Predictions of a model fitted to DFT for known or invented materials

a-Zr₀.₆Pr₀.₄O₁.₈ on a GaN substrate
functional: ML-r2SCAN with hybrid band edges
remark: a learned potential made the glass; this method failed a lab check; 4f levels left out
conduction band discontinuity ΔE_c (positive if higher in Zr₀.₆Pr₀.₄O₁.₈): 1.53 eV

a-Si₂P₂O₉ on a Si substrate
functional: ML-r2SCAN with hybrid band edges
remark: a learned potential made the glass; this method failed a lab check
conduction band discontinuity ΔE_c (positive if higher in Si₂P₂O₉): 3.52 eV

a-Al₀.₉Zn₀.₁O₁.₀₅N₀.₂₆ on a 4H-SiC substrate
functional: ML-r2SCAN with hybrid band edges
remark: a learned potential made the glass; this method failed a lab check
conduction band discontinuity ΔE_c (positive if higher in Al₀.₉Zn₀.₁O₁.₀₅N₀.₂₆): 0.37 eV

amorphous Pr0.9Ge0.1N1.03 on InGaAs2
functional: ML-r2SCAN with hybrid band edges
remark: a learned potential made the glass; this method failed a lab check; 4f levels left out
conduction band discontinuity ΔE_c (positive if higher in Pr₀.₉Ge₀.₁N₁.₀₃): 1.04 eV

amorphous La0.8Y0.2O1.09N0.27 on SiGe3
functional: ML-r2SCAN with hybrid band edges
remark: a learned potential made the glass; this method failed a lab check
conduction band discontinuity ΔE_c (positive if higher in La₀.₈Y₀.₂O₁.₀₉N₀.₂₇): 1.50 eV

a-B₀.₉Lu₀.₁O₁.₅ on a GaN substrate
functional: ML-r2SCAN with hybrid band edges
remark: a learned potential made the glass; this method failed a lab check
conduction band discontinuity ΔE_c (positive if higher in B₀.₉Lu₀.₁O₁.₅): 4.29 eV

a-Ta₀.₈Al₀.₂O₂.₃ on a Si substrate
functional: ML-r2SCAN with hybrid band edges
remark: a learned potential made the glass; this method failed a lab check
conduction band discontinuity ΔE_c (positive if higher in Ta₀.₈Al₀.₂O₂.₃): 0.68 eV

a-Ti₀.₈Pr₀.₂O₁.₉ on a GaN substrate
functional: ML-r2SCAN with hybrid band edges
remark: a learned potential made the glass; this method failed a lab check; 4f levels left out
conduction band discontinuity ΔE_c (positive if higher in Ti₀.₈Pr₀.₂O₁.₉): 0.81 eV

a-Nd₀.₆Ti₀.₄O₁.₇ on a 4H-SiC substrate
functional: ML-r2SCAN with hybrid band edges
remark: a learned potential made the glass; this method failed a lab check; 4f levels left out
conduction band discontinuity ΔE_c (positive if higher in Nd₀.₆Ti₀.₄O₁.₇): 0.01 eV

a-Ge₀.₈Nb₀.₂O₂.₁ on a GaN substrate
functional: ML-r2SCAN with hybrid band edges
remark: a learned potential made the glass; this method failed a lab check
conduction band discontinuity ΔE_c (positive if higher in Ge₀.₈Nb₀.₂O₂.₁): 1.22 eV

a-Zr₀.₈Si₀.₂O₂ on a Si substrate
functional: ML-r2SCAN with hybrid band edges
remark: a learned potential made the glass; this method failed a lab check
conduction band discontinuity ΔE_c (positive if higher in Zr₀.₈Si₀.₂O₂): 1.31 eV

a-Ta₀.₉Cd₀.₁O₂.₃₅ on a 4H-SiC substrate
functional: ML-r2SCAN with hybrid band edges
remark: a learned potential made the glass; this method failed a lab check
conduction band discontinuity ΔE_c (positive if higher in Ta₀.₉Cd₀.₁O₂.₃₅): 0.33 eV

a-Sr₀.₆Ta₀.₄O₁.₆ on a Ge₇Sn substrate
functional: ML-r2SCAN with hybrid band edges
remark: a learned potential made the glass; this method failed a lab check
conduction band discontinuity ΔE_c (positive if higher in Sr₀.₆Ta₀.₄O₁.₆): 2.91 eV

a-Nb₀.₇Y₀.₃O₂.₂ on a 4H-SiC substrate
functional: ML-r2SCAN with hybrid band edges
remark: a learned potential made the glass; this method failed a lab check
conduction band discontinuity ΔE_c (positive if higher in Nb₀.₇Y₀.₃O₂.₂): -0.26 eV

a-Sr₀.₅Ti₀.₅O₁.₂₉N₀.₁₄ on a 4H-SiC substrate
functional: ML-r2SCAN with hybrid band edges
remark: a learned potential made the glass; this method failed a lab check
conduction band discontinuity ΔE_c (positive if higher in Sr₀.₅Ti₀.₅O₁.₂₉N₀.₁₄): 0.05 eV

a-DyLuO₃ on a 4H-SiC substrate
functional: ML-r2SCAN with hybrid band edges
remark: a learned potential made the glass; this method failed a lab check; 4f levels left out
conduction band discontinuity ΔE_c (positive if higher in DyLuO₃): -0.13 eV